Machine-learning estimates for real and hypothetical materials (not first-principles results).

Formula & Theory & Remark & E$_{v}$(β-Al$_{1.25}$In$_{0.25}$Ga$_{0.5}$O$_{3}$) - E$_{v}$(β-AlIn$_{0.5}$Ga$_{0.5}$O$_{3}$) [eV] \\
\hline
β-Al1.25In0.25Ga0.5O3/β-AlIn0.5Ga0.5O3 on β-AlIn0.5Ga0.5O3(010) & an ML model of a dielectric-dependent hybrid+SOC & this method failed a lab check & -0.07 \\